Machine-learning estimates (not first-principles results)

formula & theory & remark & mass per unit volume [g/cm3] \\
\hline
amorphous Ta$_{0.49}$Ti$_{0.33}$Si$_{0.18}$O$_{2.245}$ & ML-r2SCAN+rVV10 & a learned potential made the glass & 5.6 \\